About these data: all values are estimated by a machine-learned model of the named method and are neither calculated nor measured. Some random noise has been added.

For the binding energy of the complex (neutral pair from neutral constituents, positive means attraction) for a Li–Sc defect pair (Li$_\text{i}$–Sc$_\text{i}$) in corundum (Al$_2$O$_3$), the estimated HSE06 hybrid DFT value is -0.3 eV.
The estimated HSE06 hybrid DFT functional places the neutral complex binding energy for La on the Mo sublattice immediately neighbouring a vacancy on the Mo sublattice in single-layer MoS2 at about 1.7 eV.
[estimated HSE06 hybrid DFT] The binding energy (positive if they attract) (between neutral defects) for Li on the Ce site neighboring W on the Ce site in ceria (CeO₂) (Fm3̄m) is 0.5 eV.
The pairwise binding energy for the first-neighbour pair formed by an adsorbed O atom and a single F adatom in single-layer MoSe2 (remark: all defects neutral), according to estimated HSE06 hybrid DFT, is 0.39 eV.
Property: binding energy (positive if they attract) (between neutral defects); system: Cd on Ga's site next to Ti on Ga's site in zinc-blende GaSb (F-43m); estimated HSE06 hybrid DFT value: 1.00 eV.
We consider an arsenic–scandium defect pair (As<sub>O</sub>–Sc<sub>i</sub>) in rutile O<sub>2</sub>Ti (P4<sub>2</sub>/mnm), for which the estimated HSE06 hybrid DFT E<sub>bind</sub> for neutral defects (positive = bound) is 0.5 eV.
With estimated HSE06 hybrid DFT, the pairing energy (isolated defects minus complex) for neutral pair from neutral constituents for the Cl_O–Wᵢ pair in anatase TiO₂ is -0.8 eV.
Evaluating the pairing energy for neutral defects (isolated defects minus complex) for a Mg atom occupying a Ti lattice site complexed with the O self-interstitial in anatase (TiO2) with estimated HSE06 hybrid DFT gives 0.5 eV.
Within the estimated HSE06 hybrid DFT approximation, the binding energy (positive = bound) for neutral defects for the As-S pair (As(O)–S(i)) in B1 MgO takes the value about 1.3 eV.
Within the estimated HSE06 hybrid DFT approximation, the pair binding energy for neutral defects (> 0 is attractive) for the B-Co pair (B_{i}–Co_{i}) in rhombohedral LaAlO3 (R-3c) takes the value 1.3 eV.
For the pair binding energy (neutral pair from neutral constituents, positive means attraction) for a complex of an interstitial Au atom and a S atom occupying an O lattice site in bixbyite indium(III) oxide (#206), the estimated HSE06 hybrid DFT value is -0.08 eV.
For a Ta–N defect pair (Taᵢ–Nᵢ) in o-HfO₂ (Pca2₁), estimated HSE06 hybrid DFT gives the binding energy (positive if they attract) (between neutral defects) as 5.4 eV.
Applied to the zirconium-chlorine pair (ZrCu–ClO) in cuprite red copper oxide, estimated HSE06 hybrid DFT gives the binding energy (positive if they attract) (between neutral defects) as about -0.02 eV.
System: the H<sub>P</sub>–Ta<sub>In</sub> center in InP; functional: estimated HSE06 hybrid DFT; binding energy for neutral pair from neutral constituents (isolated defects minus complex): 0.52 eV.
In the estimated HSE06 hybrid DFT description of F on C's site next to Li on Si's site in 3C-SiC (F-43m), the binding energy (positive if they attract) (between neutral defects) is 5.1 eV.
This section concerns an extra Nb atom on the monolayer directly beside the Sc adatom in single-layer MoTe2, whose binding energy (separated minus paired, all defects neutral) in estimated HSE06 hybrid DFT is 2.51 eV.
